Surrogate-model predictions

At the estimated r2SCAN+rVV10 level, HfN(100) grown on Nb3Si2(100) shows a work of separation per unit area of 2.53 J/m2.
At the estimated r2SCAN+rVV10 level, CdAs2O6(10-10) grown on NaF(100) shows a work of separation per unit area of 0.3 J/m2.
At the estimated r2SCAN+rVV10 level, Nb3Sn(100) grown on Ir(100) shows a work of separation per unit area of 5.76 J/m2.
At the estimated r2SCAN+rVV10 level, Rh(100) grown on SrMoO4(101) (remark: this method failed a lab check: work of separation) shows a work of separation per unit area of 0.88 J/m2.